This document contains no calculations or measurements, only machine-learned estimates of what each named method would give. Some random noise has been added.

At the ML-r2SCAN level, the segregation energy for Al at an interstitial site at the interface between TaAl3 and Ge(110) (remark: an idealized interface) is -1.8 eV.
In ML-r2SCAN, the dopant segregation energy associated with a single N interstitial in the interfacial region of Ta2B/Si(001) (remark: an idealized interface) is -1.1 eV.
For Al on the Si sublattice at an interface site in the Lu/Si(111) stack (remark: an idealized interface), we find the ML-r2SCAN energy of segregation (dopant at the optimal interface site minus dopant in the semiconductor) to be about -1.4 eV.
Applied to the LaGe (relaxed from COD 7222537)/SiGe(110) interface with an extra O atom between lattice sites (remark: an idealized interface), ML-r2SCAN gives the segregation energy as about -3.41 eV.
Result for the N-on-Ge substitution at the junction of Ni3Si and Ge(111) (remark: an idealized interface), ML-r2SCAN level, dopant segregation energy: -1.64 eV.
In this work, the bulk-to-interface segregation energy for the Gd3Si5/Ge(111) heterointerface hosting a substitutional Mg atom (remark: an idealized interface) at the ML-r2SCAN level is -1.1 eV.
The short answer is that the ML-r2SCAN interface segregation energy (referenced to the dopant inside the semiconductor, negative if the best interface site attracts it) for S on the Si sublattice at the junction of amorphous TaYO4 and Si(001) (remark: an idealized interface; a learned potential made the glass) is -1.1 eV.
ML-r2SCAN | Al substituting for Si at the junction of Mo3Ge (A15) and Si(111) (remark: an idealized interface) | minimum segregation energy (interface minus semiconductor interior, at the most favourable site) | -0.9 eV
We consider the Ti interstitial at the buried interface of HfGe2-covered Si(001) (remark: an idealized interface), for which the ML-r2SCAN interfacial segregation energy is about -1.4 eV.
[ML-r2SCAN] The segregation energy (energy change on moving the dopant from inside the semiconductor to its most stable interface site) for the Mn_i defect at the amorphous Y2O3/Si(001) interface (remark: an idealized interface; a learned potential made the glass) is 0.3 eV.
The dopant segregation energy (best interface site relative to the semiconductor interior, negative if the interface is preferred) that ML-r2SCAN assigns to an interstitial F atom at the interface of Si(110) with an overlayer of V3Si (remark: an idealized interface) is -1.32 eV.
For the segregation energy (negative when the best interface site is more stable than a site inside the semiconductor) for an extra Ni atom between lattice sites at the junction of Mo3Ge and Ge(001) (remark: an idealized interface), the ML-r2SCAN value is -2.4 eV.
Q: What is the ML-r2SCAN minimum segregation energy (interface minus semiconductor interior, at the most favourable site) for Sn substituting for Si at the buried interface of ScAl3-covered Si(110) (remark: an idealized interface)? A: -0.08 eV.
If you need the best-site segregation energy for the Mn interstitial at the plane of contact between ZrMo2 and Si(111) (remark: an idealized interface), ML-r2SCAN gives about -2.9 eV.
The ML-r2SCAN result for the segregation energy per atom (most stable interface position minus a position inside the semiconductor) of the B_Si substitutional defect placed at the CoAl-on-Si(001) interface (remark: an idealized interface) is -0.46 eV.
We report the ML-r2SCAN minimum segregation energy (interface minus semiconductor interior, at the most favourable site) for an interstitial Ag atom sitting between the Re (hcp) film and the Si(110) surface (remark: an idealized interface) as -1.8 eV.
We consider substitutional C at the buried interface of Nb-covered Si(110) (remark: an idealized interface), for which the ML-r2SCAN interface segregation energy (lowest-energy interface site minus semiconductor bulk site) is -1.43 eV.
